Estimated by a model fitted to DFT

Calculations on Ir(111) [Fm-3m] on TmOI(001) [P4/nmm] with estimated r2SCAN+rVV10 (remark: this method failed a lab check: work of separation) yield a W_sep of 0.63 J m-2.

With estimated r2SCAN+rVV10, we obtain for P6/mmm BaAg5(11-21) on P4/nmm HfSiS(001) a W_sep of 0.77 J m-2.

With estimated r2SCAN+rVV10, we obtain for YGa2(10-11) [P6/mmm] on CdSiAs2(110) [I-42d] (remark: this method failed a lab check: work of separation) a W_sep of 1.42 J m-2.

Calculations on Ca(111) [Fm-3m] on Ca3BiN(110) [Pm-3m] with estimated r2SCAN+rVV10 (remark: this method failed a lab check: work of separation) yield a W_sep of 0.88 J m-2.

With estimated r2SCAN+rVV10, we obtain for ScPd3(110) [Pm-3m] on Nb3S4(10-10) [P63/m] a W_sep of 2.03 J m-2.

Calculations on I-42d MgSiAs2(110) on Fddd InOF(100) with estimated r2SCAN+rVV10 yield a W_sep of 2.46 J m-2.

With estimated r2SCAN+rVV10, we obtain for Pt2Si(101) [I4/mmm] on Ca4Bi2O(001) [I4/mmm] (remark: this method failed a lab check: work of separation) a W_sep of 1.53 J m-2.

Calculations on Al(111) bonded to PbF2(111) (fluorite structure) with estimated r2SCAN+rVV10 (remark: this method failed a lab check: a work of adhesion's change between two substrates) yield a W_sep of 0.92 J m-2.